Machine-learning estimates, not calculations

surrogate HSE06 gives substitutional B on the C site immediately neighbouring one F atom in place of a host C atom in 4H-SiC a binding energy of the neutral pair of 3.26 eV.
ML-estimated HSE06 gives C at an interstitial site next to an extra C atom between lattice sites in beta-Si3N4 a fixed-charge binding energy (q = -2) of 2.8 eV.
ML-HSE06 gives substitutional In on the Si site directly beside Be on the Si sublattice in diamond cubic Si [Fd-3m] a binding energy with pair and constituents neutral of 1.01 eV.
ML-estimated HSE06 predicts that F on Ge's site next to interstitial Ni in germanium has a binding energy (positive if they attract) (Fermi level at the valence band's top) of 0.37 eV.
estimated HSE06 predicts that Sc substituting for Hf immediately neighbouring one Co atom in an interstitial position in baddeleyite-type HfO2 has an energy released by the reaction Sc_Hf(-1) + Co_i(+3) → Sc_Hf–Co_i(+2) of 1.16 eV.
ML-estimated HSE06 predicts that As on the N site paired with a Mn atom occupying an Al site in wurtzite AlN [P63mc] has a binding energy when E_F lies at mid-gap of 0.53 eV.
estimated HSE06 predicts that the nearest-neighbour configuration of one As atom in place of a host N atom and a single Hf atom replacing Ga in wurtzite GaN [P63mc] has a binding energy of the complex formed via As_N(0) + Hf_Ga(+1) → As_N–Hf_Ga(+1) of -0.17 eV.
ML-estimated hybrid DFT (HSE06) gives a defect pair of vanadium at an interstitial site and substitutional chlorine on the oxygen site in m-zirconium(IV) oxide an E_bind (energy cost of separating the pair) for Cl(O)[+1] + vanadiumᵢ[+1] → (Cl(O)-vanadiumᵢ)[+2] of 0.01 eV.
ML-estimated HSE06 gives the nearest-neighbour pair of the O_N substitutional defect and a single Y atom replacing B in hexagonal BN a binding energy of the pair in charge state 0 of 3.02 eV.
estimated HSE06 predicts that an In_C substitution next to silicon in place of one carbon atom in diamond has an energy released by the reaction In_C(-1) + Si_C(0) → In_C–Si_C(-1) of -2.66 eV.
ML-estimated HSE06 gives a complex of Mo replacing an In atom and Se on the P site in zinc-blende InP a binding energy for E_F pinned at the valence band's top of -0.87 eV.